Machine-learning estimates, not calculations

rutile tin(IV) oxide, Cu_i-Cl_i pair by ML-predicted hybrid DFT (HSE06) → binding energy for Fermi energy at mid-gap (positive = bound) -0.09 eV
beta-Ga2O3 (C2/m), Se on O's site next to interstitial Li by ML-predicted hybrid DFT (HSE06) → binding energy for neutral pair from neutral constituents (positive = bound) 0.07 eV